{"compound": "Zn₂SnGeN₄", "space_group": "I-4, no. 82", "system": "Ge/Sn site exchange, charge: 0", "method": "ML-r2SCAN meta-GGA", "energy to exchange two nearby atoms [eV]": -0.10}
{"compound": "GeAl₆", "space_group": "Cmcm, no. 63", "system": "Al/Ge site exchange, charge: 0", "method": "ML-r2SCAN meta-GGA", "energy to exchange two nearby atoms [eV]": 0.34}
{"compound": "YRuBe₂B₂", "space_group": "Pbam, no. 55", "system": "B/Y site exchange, charge: 0", "method": "ML-r2SCAN meta-GGA", "energy to exchange two nearby atoms [eV]": 7.31}
{"compound": "Ir₂₁Ge₂B₆", "space_group": "Fm-3m, no. 225", "system": "Ge/Ir site exchange, charge: 0", "method": "ML-r2SCAN meta-GGA", "energy to exchange two nearby atoms [eV]": 1.38}
{"compound": "Zn₁₀Cu₄C₉O₃₀", "space_group": "P2₁/m, no. 11", "system": "C/Zn site exchange, charge: 0", "method": "ML-r2SCAN meta-GGA", "energy to exchange two nearby atoms [eV]": 3.14}
{"compound": "ZnPdAs", "space_group": "P-62m", "system": "Zn and Pd on each other's sites, charge: 0", "method": "ML-r2SCAN meta-GGA", "energy to exchange two nearby atoms [eV]": 0.70}
{"compound": "KCu₃Se₂", "space_group": "C2/m, no. 12", "system": "K/Cu site exchange, charge: 0", "method": "ML-r²SCAN+rVV10", "energy to exchange two nearby atoms [eV]": 2.65}
{"compound": "V₉W₃Au₆C₈", "space_group": "P31m, no. 157", "system": "V/Au site exchange, charge: 0", "method": "ML-r2SCAN meta-GGA", "energy to exchange two nearby atoms [eV]": 2.26}
{"compound": "SbSnTe₃", "space_group": "R-3, no. 148", "system": "Sb/Sn site exchange, charge: 0", "method": "ML-r²SCAN+rVV10", "energy to exchange two nearby atoms [eV]": 0.14}
{"compound": "MoSeO", "space_group": "P-6m2", "system": "O and Se on each other's sites, charge: 0", "method": "ML-r²SCAN+rVV10", "energy to exchange two nearby atoms [eV]": 0.32}
{"compound": "Ca₂RhO₅", "space_group": "Pnma, no. 62", "system": "Ca/Rh site exchange, charge: 0", "method": "ML-r2SCAN meta-GGA", "energy to exchange two nearby atoms [eV]": 2.74}
{"compound": "CaY₂Cu₂O₆", "space_group": "I4/mmm, no. 139", "system": "Ca/Y site exchange, charge: 0", "method": "ML-r2SCAN meta-GGA", "energy to exchange two nearby atoms [eV]": 0.66}
{"compound": "Y₃Ge₅", "space_group": "Cmcm, no. 63", "system": "Y/Ge site exchange, charge: 0", "method": "ML-r2SCAN meta-GGA", "energy to exchange two nearby atoms [eV]": 2.58}
{"compound": "Mn₃Al₆ZnC₆", "space_group": "P6₃/mmc, no. 194", "system": "Mn/C site exchange, charge: 0", "method": "ML-r2SCAN meta-GGA", "energy to exchange two nearby atoms [eV]": 2.98}
{"compound": "CuMn(PO₄)₂", "space_group": "P2₁/m, no. 11", "system": "P/Cu site exchange, charge: 0", "method": "ML-r²SCAN+U", "energy to exchange two nearby atoms [eV]": 3.09}
{"compound": "Fe₂ScAl", "space_group": "Fm-3m, no. 225", "system": "Al/Sc site exchange, charge: 0", "method": "ML-r2SCAN meta-GGA", "energy to exchange two nearby atoms [eV]": 0.36}
{"compound": "Pb₃₀CdZnO₃₂", "space_group": "P4/mmm, no. 123", "system": "Cd/Pb site exchange, charge: 0", "method": "ML-r2SCAN meta-GGA", "energy to exchange two nearby atoms [eV]": 0.05}
{"compound": "AgCu₂SbS₄", "space_group": "Pmn2₁, no. 31", "system": "Ag/Cu site exchange, charge: 0", "method": "ML-r2SCAN meta-GGA", "energy to exchange two nearby atoms [eV]": 0.20}
{"compound": "La₂B₂TeSeO₄", "space_group": "P-31c, no. 163", "system": "B/Te site exchange, charge: 0", "method": "ML-r2SCAN meta-GGA", "energy to exchange two nearby atoms [eV]": 7.93}
{"compound": "Y₄NiAu₃", "space_group": "Pmm2, no. 25", "system": "Ni/Au site exchange, charge: 0", "method": "ML-r2SCAN meta-GGA", "energy to exchange two nearby atoms [eV]": 0.19}
{"compound": "Y2BeSe4", "space_group": "Fd-3m", "system": "Y and Be on each other's sites, charge: 0", "method": "ML-r²SCAN+rVV10", "energy to exchange two nearby atoms [eV]": 1.48}
{"compound": "LaMg₃Co₈", "space_group": "R3m, no. 160", "system": "Co/Mg site exchange, charge: 0", "method": "ML-r2SCAN meta-GGA", "energy to exchange two nearby atoms [eV]": 0.46}
{"compound": "RaMnSb₃O₉", "space_group": "P-6c2, no. 188", "system": "Sb/Mn site exchange, charge: 0", "method": "ML-r2SCAN meta-GGA", "energy to exchange two nearby atoms [eV]": 0.53}
{"compound": "Co₂V₂O₇", "space_group": "C2/c, no. 15", "system": "V/Co site exchange, charge: 0", "method": "ML-r2SCAN meta-GGA", "energy to exchange two nearby atoms [eV]": 2.47}
{"compound": "TaPt₃Al₂", "space_group": "P4/mmm, no. 123", "system": "Pt/Ta site exchange, charge: 0", "method": "ML-r2SCAN meta-GGA", "energy to exchange two nearby atoms [eV]": 1.78}
{"compound": "LiFeO₂", "space_group": "P4₁2₁2, no. 92", "system": "Fe/Li site exchange, charge: 0", "method": "ML-r²SCAN+U", "energy to exchange two nearby atoms [eV]": 1.32}
{"compound": "ordered TiSn₀.₁₂₅Si₀.₈₇₅", "space_group": "P3, no. 143", "system": "Sn/Si site exchange, charge: 0", "method": "ML-r2SCAN meta-GGA", "energy to exchange two nearby atoms [eV]": 0.32}
{"compound": "CaPtSi₃", "space_group": "I4mm, no. 107", "system": "Pt/Si site exchange, charge: 0", "method": "ML-r2SCAN meta-GGA", "energy to exchange two nearby atoms [eV]": 0.57}
{"compound": "YAg", "space_group": "Cmcm, no. 63", "system": "Ag/Y site exchange, charge: 0", "method": "ML-r2SCAN meta-GGA", "energy to exchange two nearby atoms [eV]": 2.08}
{"compound": "YZn₂", "space_group": "Fd-3m, no. 227", "system": "Zn/Y site exchange, charge: 0", "method": "ML-r2SCAN meta-GGA", "energy to exchange two nearby atoms [eV]": 2.25}
{"compound": "Rh₃Au₂", "space_group": "I4/mmm, no. 139", "system": "Au/Rh site exchange, charge: 0", "method": "ML-r2SCAN meta-GGA", "energy to exchange two nearby atoms [eV]": 0.15}
{"compound": "MgZn3Se4", "space_group": "P-43m", "system": "Zn and Mg on each other's sites, charge: 0", "method": "ML-r²SCAN+rVV10", "energy to exchange two nearby atoms [eV]": -0.10}